Task: estimate the ML-r2SCAN+rVV10 result for the Tl(0001)–MoSSe monolayer (S side down) interface.
Answer: unrelaxed work of separation W_sep 0.53 J m-2